compound; space group; case; functional; remark; result
CdBa2Sb2; P1, No. 1; Cd(i) migration, ion charge: 2, path: the easiest; ML-r²SCAN+rVV10 on a learned potential's paths; -; diffusion barrier 0.60 eV
amorphous hafnium zirconium lutetium oxide (Hf0.75Zr0.14Lu0.11O1.945); -; -; ML-r²SCAN with HSE06's shift; "a learned potential made the glass; this method failed a lab check"; predicted Tauc optical gap 5.37 eV
film of RbF(100) [Fm-3m] on CdSiAs2(110) [I-42d]; -; -; ML-r²SCAN+rVV10 with HSE06 band edges; -; VBO (RbF relative to CdSiAs2) -2.94 eV
Zn3Ge2Te5; Cm, No. 8; (010) surface plane; ML-r²SCAN+rVV10; -; VBM depth below vacuum 5.04 eV
Ni2Ti3; Pmmm, No. 47; -; ML-r2SCAN; -; predicted band gap 0.00 eV
ReBa2LiN4; P2_1/m, No. 11; point defect Ho(Li), in the growth that favours it most; ML-r²SCAN with HSE06 band edges; further charges may be stable; defect formation energy E^f for a mid-gap Fermi level -0.23 eV
PdSr6Te2; P-62m, No. 189; -; ML-r²SCAN+rVV10; -; unscreened plasma frequency 1.47 eV
Ti3CuS6; R-3, No. 148; (11-20) surface plane; ML-r2SCAN; -; r2SCAN E_ad(NH2) -0.35 eV
Sb2SiO5; P2_1/c, No. 14; Sb(i) migration, ion charge: 1, path: the easiest; ML-HSE06 on a learned potential's paths; -; diffusion barrier 0.60 eV
film of Cu2SiS3(010) [Cc] on BaTe(100) [Fm-3m]; -; -; ML-r²SCAN+rVV10 with HSE06 band edges; -; VBO (Cu2SiS3 relative to BaTe) -0.20 eV
Y4TaN4; I4/m; -; ML-PBEsol; -; bulk resistivity at room temperature 44.8 uOhm cm
Sr2Si; Pnma, No. 62; point defect P(Si); ML-DD-RSH-CAM; further charges may be stable; (0/+) defect level above the top of the valence band 0.79 eV
InTiCs4TeIO12; R3, No. 146; -; ML-r²SCAN+rVV10; -; shear modulus μ 37.4 GPa
Pr3CBr5; P4_12_12, No. 92; at 300 K; ML-r2SCAN; -; phonon thermal conductivity of the isotopically pure crystal 0.53 W/m·K
fcc Cu; -; S at infinite dilution; ML-r2SCAN; -; enthalpy of solution from the pure element 0.70 eV
CuScS2; Pnma, No. 62; (100) surface plane, from the bulk band edges; ML-r2SCAN; -; VBM depth below vacuum 5.78 eV
HgCdTe2(001) [P-4m2] [zincblende (100)] with a Mg(0001) [P6_3/mmc] overlayer; -; -; ML-r²SCAN+rVV10 with HSE06 band edges; this method failed a lab check; electron Schottky barrier -0.32 eV
P63/mmc Ho(10-10) on I4/m CsAgO(110); -; -; ML-r²SCAN+rVV10 with HSE06 band edges; "this method failed a lab check; 4f levels left out"; electron Schottky barrier 0.30 eV
β-Al0.75In0.5Ga0.75O3/β-(Al0.375Ga0.625)2O3 heterostructure on a (−201) β-Al1.25In0.25Ga0.5O3 substrate; -; -; an ML model of a dielectric-dependent hybrid+SOC; this method failed a lab check; CBO (β-Al0.75Ga1.25O3 relative to β-Al0.75In0.5Ga0.75O3) 0.44 eV
AlAs0.875Sb0.125/Al0.9375Ga0.0625As0.25Sb0.75 on GaAs(001); -; -; ML-HSE06+SOC; this method failed a lab check; CBO (Al0.9375Ga0.0625As0.25Sb0.75 relative to AlAs0.875Sb0.125) -0.04 eV
AlGaCu2Te4; I-4, No. 82; point defect Co(Cu); ML-DD-RSH-CAM; further charges may be stable; (0/+) defect level above the top of the valence band 1.23 eV
PdFe3; R-3m, No. 166; (02-21) surface plane; ML-r2SCAN; -; surface energy γ 2.11 J m-2
Pt3Sn(111) bonded to W-ended WC(0001); -; -; ML-r²SCAN+rVV10; this method failed a lab check; work of interfacial separation per unit area 4.68 J m-2
SnZnCu2S4; Pmn2_1, No. 31; point defect N(S); ML-r²SCAN with HSE06 band edges; further charges may be stable; (−/0) defect level above the top of the valence band 0.44 eV
Sc4MgGe2Zn; R-3m; -; ML-r2SCAN; -; shear modulus μ 44.1 GPa
Au3In/GaN(000-1) interface; -; -; ML-r²SCAN with HSE06 band edges; this method failed a lab check; electron Schottky barrier 1.98 eV
ZrRh3(110) [Pm-3m] covered by SnNb2O6(100) [C2/c], lattice match 3; -; -; ML-r²SCAN+rVV10; this method failed a lab check; interface separation energy 2.17 J m-2
Be7Si14Ni14P; P1; -; ML-r²SCAN+rVV10; -; predicted band gap 0.00 eV
CrCaP2O7; Cc, No. 9; -; ML-PBEsol+U; without LO-TO splitting; highest optical phonon frequency at Γ 1179 cm^-1
iodine in tungsten at 700 K; -; -; ML-r2SCAN; -; GB segregation free energy -2.35 eV
LaMg2ZnP3; P63/mmc; at 300 K; ML-r²SCAN+rVV10; -; phonon thermal conductivity of the isotopically pure crystal 6.9 W/m·K
amorphous W-Y-N (14 at.% Y and 12 at.% N, balance W); -; -; ML-r2SCAN; a learned potential made the glass; formation energy E_f 0.20 eV/atom